Surrogate-model predictions

{"compound": "AuBr(001) [P4_2/ncm] on a SrSi6N8(100) [Imm2] substrate", "method": "ML-estimated r2SCAN+rVV10", "ideal work of separation (W_sep) [J/m²]": 0.39}
{"compound": "HfSi(210) [Pnma] on a Cu3Al(001) [Pmmn] substrate", "method": "ML-estimated r2SCAN+rVV10", "ideal work of separation (W_sep) [J/m²]": 2.59}
{"compound": "I4/mcm CuAl2(110) on F-43m LiAlGe(110)", "method": "ML-estimated r2SCAN+rVV10", "remark": "this method failed a lab check: work of separation", "ideal work of separation (W_sep) [J/m²]": 1.47}
{"compound": "Pnma Ni2Si(001) on Fm-3m Na2O(111)", "method": "ML-estimated r2SCAN+rVV10", "remark": "this method failed a lab check: work of separation", "ideal work of separation (W_sep) [J/m²]": 1.06}
{"compound": "Cu6Sn5(100) [C2/c] on a Bi2Ru2O7(110) [Fd-3m] substrate", "method": "ML-estimated r2SCAN+rVV10", "ideal work of separation (W_sep) [J/m²]": 1.73}
{"compound": "Nb(100) [Im-3m] on a ZnSe2(100) [Pa-3] substrate", "method": "ML-estimated r2SCAN+rVV10", "remark": "this method failed a lab check: work of separation", "ideal work of separation (W_sep) [J/m²]": 3.7}
{"compound": "CoAl(100) [Pm-3m] on a Mo3Ge(100) [Pm-3n] substrate", "method": "ML-estimated r2SCAN+rVV10", "ideal work of separation (W_sep) [J/m²]": 5.74}
{"compound": "P63/mmc Mg(10-10) on R-3m Bi(0001)", "method": "ML-estimated r2SCAN+rVV10", "ideal work of separation (W_sep) [J/m²]": 0.69}
{"compound": "P-3m1 Ta2C(0001) on Fd-3m NdPt2(110)", "method": "ML-estimated r2SCAN+rVV10", "ideal work of separation (W_sep) [J/m²]": 4.29}
{"compound": "TaN(11-20) [P-6m2] on a GeTe(110) [Fm-3m] substrate", "method": "ML-estimated r2SCAN+rVV10", "remark": "this method failed a lab check: work of separation", "ideal work of separation (W_sep) [J/m²]": 1.86}
{"compound": "P41212 Ti5Si4(101) on P-31m CdAs2O6(10-10)", "method": "ML-estimated r2SCAN+rVV10", "remark": "this method failed a lab check: work of separation", "ideal work of separation (W_sep) [J/m²]": 3.96}
{"compound": "CuSbS2(001) [Pnma] on a KCl(100) [Fm-3m] substrate", "method": "ML-estimated r2SCAN+rVV10", "ideal work of separation (W_sep) [J/m²]": 0.23}
{"compound": "NbTe4(110) [P4/mcc] on a Si(110) [Fd-3m] substrate", "method": "ML-estimated r2SCAN+rVV10", "remark": "this method failed a lab check: work of separation", "ideal work of separation (W_sep) [J/m²]": 1.22}
{"compound": "MgCl2(0001) [P-3m1] on a K2UO4(001) [I4/mmm] substrate", "method": "ML-estimated r2SCAN+rVV10", "ideal work of separation (W_sep) [J/m²]": 0.22}
{"compound": "Na(110) [Im-3m] on a Nb4O5(101) [P4_2/nmc] substrate", "method": "ML-estimated r2SCAN+rVV10", "ideal work of separation (W_sep) [J/m²]": 1.2}
{"compound": "V2AlC(0001) [P6_3/mmc] on a Ti5Se4(110) [I4/m] substrate", "method": "ML-estimated r2SCAN+rVV10", "ideal work of separation (W_sep) [J/m²]": 2.51}
{"compound": "WO3(010) (monoclinic tungsten trioxide type)/CuAu(101) interface", "method": "ML-estimated r2SCAN+rVV10", "remark": "this method failed a lab check: a work of adhesion's change between two substrates", "separation work [J/m²]": 0.47}
{"compound": "BaTiF6(10-10) [R-3m] on a La2Hf2O7(110) [Fd-3m] substrate", "method": "ML-estimated r2SCAN+rVV10", "ideal work of separation (W_sep) [J/m²]": 0.73}
{"compound": "HfTe3(001) [P2_1/m] on an Y2C3(110) [I-43d] substrate", "method": "ML-estimated r2SCAN+rVV10", "ideal work of separation (W_sep) [J/m²]": 1.77}
{"compound": "YPt2(110) [Fd-3m] on a Cu3TaSe4(110) [P-43m] substrate", "method": "ML-estimated r2SCAN+rVV10", "remark": "this method failed a lab check: work of separation", "ideal work of separation (W_sep) [J/m²]": 1.55}
{"compound": "CuAu(101) on NbSi2(11−21) (C40 structure)", "method": "ML-estimated r2SCAN+rVV10", "remark": "this method has passed no lab check, and failed one on pairs that react", "separation work [J/m²]": 2.82}
{"compound": "PdCoO2(0001) [R-3m] on a NbPd3(001) [I4/mmm] substrate", "method": "ML-estimated r2SCAN+rVV10", "ideal work of separation (W_sep) [J/m²]": 5.57}
{"compound": "WN(0001) [P-6m2] on a Si(111) [Fd-3m] substrate", "method": "ML-estimated r2SCAN+rVV10", "remark": "this method failed a lab check: work of separation", "ideal work of separation (W_sep) [J/m²]": 4.05}
{"compound": "Cu(100) [Fm-3m] on a Zr3AlN(010) [Cmcm] substrate", "method": "ML-estimated r2SCAN+rVV10", "ideal work of separation (W_sep) [J/m²]": 3.62}